Machine-learning estimates, not calculations

Task: estimate the ML-predicted HSE06 result for Al on Si's site next to Sc on C's site in 4H-SiC (P63mc).
Answer: binding energy of the 0 complex 1.04 eV

Task: estimate the ML-estimated HSE06 result for the nearest-neighbour pair of the Cr_i defect and F at an interstitial site in monoclinic HfO2 (P21/c).
Answer: binding energy (positive if they attract) (Cr_i(+2) + F_i(-1) → Cr_i–F_i(+1)) 0.86 eV